A fitted model's guesses for possibly hypothetical materials (not simulated directly).

## Ca5GaAl2 (I4/mcm)
ML-r2SCAN meta-GGA results
bulk elastic modulus: 32 GPa